Surrogate-model predictions

When a film of cubic Si(100) on cubic GaP(111)A is calculated with ML-r2SCAN+rVV10, the interfacial work of separation is 1.7 J m-2.
When a film of tetragonal NbTe<sub>4</sub>(111) on cubic TaIr<sub>3</sub>(111) is calculated with ML-r2SCAN+rVV10, the interfacial work of separation is 2.4 J m-2.
When Fm-3m Co2FeSi(100) on P63/mmc Cr2AlC(0001) is calculated with ML-r2SCAN+rVV10, the interfacial work of separation is 5.3 J m-2.
When Fm-3m Pd(100) on P4/mbm Hf3Si2(111) is calculated with ML-r2SCAN+rVV10, the interfacial work of separation is 4.9 J m-2.
We ran ML-r2SCAN+rVV10 on a film of WC-type ZrTe(10-11) on tetragonal Hf<sub>3</sub>Si<sub>2</sub>(100) and found that its interfacial work of separation is 2.8 J m-2.
When Fm-3m Th(111) on I41/amd ThSiO4(100) is calculated with ML-r2SCAN+rVV10 (remark: this method failed a lab check: work of separation), the interfacial work of separation is 1.5 J m-2.
We ran ML-r2SCAN+rVV10 on a film of tetragonal CoSn<sub>2</sub>(101) on cubic TmMg(110) and found that its interfacial work of separation is 2.4 J m-2.
When a film of monoclinic ScTaO<sub>4</sub>(11-1) on tetragonal BaS<sub>3</sub>(001) is calculated with ML-r2SCAN+rVV10, the interfacial work of separation is 0.7 J m-2.
When a film of β-Co(100) on orthorhombic PdSi(101) is calculated with ML-r2SCAN+rVV10, the interfacial work of separation is 3.7 J m-2.
We ran ML-r2SCAN+rVV10 on a film of orthorhombic Nb<sub>2</sub>B<sub>3</sub>(010) on cubic GaAs(110) (remark: this method failed a lab check: work of separation) and found that its interfacial work of separation is 2.6 J m-2.
We ran ML-r2SCAN+rVV10 on a film of cubic ScAl<sub>3</sub>(110) on tetragonal FePd(001) and found that its interfacial work of separation is 3.9 J m-2.
When a film of cubic BaSnO<sub>3</sub>(100) on tetragonal InGaP<sub>2</sub>(100) [zincblende (110)] is calculated with ML-r2SCAN+rVV10, the interfacial work of separation is 1.1 J m-2.
When P63/mmc Lu(10-10) on I4/mmm MoSi2(101) is calculated with ML-r2SCAN+rVV10, the interfacial work of separation is 3.5 J m-2.
We ran ML-r2SCAN+rVV10 on a film of AlB2-type YbSi<sub>2</sub>(10-11) on cubic perovskite KMgH<sub>3</sub>(110) (remark: this method failed a lab check: work of separation) and found that its interfacial work of separation is 1.1 J m-2.
When a film of cubic Mo<sub>3</sub>Ga(100) on tetragonal Zr<sub>9</sub>S<sub>2</sub>(001) is calculated with ML-r2SCAN+rVV10, the interfacial work of separation is 4.6 J m-2.
When I4/mmm MoSi2(001) on Fd-3m Ge(100) is calculated with ML-r2SCAN+rVV10 (remark: this method failed a lab check: work of separation), the interfacial work of separation is 1.9 J m-2.